## Ca5Au2Ge2 (space group Cmce), (311) surface
ML-r2SCAN results
work function Φ: 2.98 eV

## P6₃mc PbI₂(0001)/P4̄m2 InGaSb₂(100) [zincblende (110)] interface
ML-r2SCAN+rVV10 with HSE06 band edges results
valence band offset Ev(PbI₂) − Ev(InGaSb₂): -2.17 eV